1. a-Si₀.₆₈Y₀.₂Al₀.₁₂O₀.₂₂N₁.₀₈: ML-r2SCAN+rVV10 (remark: a learned potential made the glass) formation energy -1.59 eV/atom
2. a-As₇₄Sb₂₆ (at.%): ML-r2SCAN+rVV10 (remark: a learned potential made the glass) formation energy 0.11 eV/atom